formula  symmetry  functional  predicted VBM–CBM gap [eV]
K3Te9P7S4  Pnma  ML-HSE06+D3  1.6
calcium aluminum nitride (Ca3Al2N4)  Pnna  ML-hybrid DFT (HSE06)  3.6
AgHgTeCl  Pbam  ML-hybrid DFT (HSE06)  1.9
K2Ba5Mg3H18  R-3m  ML-GW (G₀W₀@r2SCAN)  4.3
ordered ZnAl2Sn0.5Si0.5Se4  C2  an ML model of an optimally tuned hybrid with spin-orbit coupling  2.4
LiGeSi2Sb3  C2/m  ML-hybrid DFT (HSE06)  1.0
Cu3(SO3)2Br2  C2/m  ML-hybrid DFT (HSE06)  2.3
BiAlWO6  Pna21  ML-hybrid DFT (HSE06)  3.7